Formula & Theory & Remark & Result \\
\hline
glassy Y$_{0.36}$Si$_{0.35}$Mg$_{0.29}$O$_{1.53}$ & ML-hybrid DFT (HSE06) & a learned potential made the glass & predicted gap with tail states 5.4 eV \\
bilayer of TiTeSe & ML-r2SCAN+rVV10 & this method failed a lab check & work of separation 0.33 J/m² \\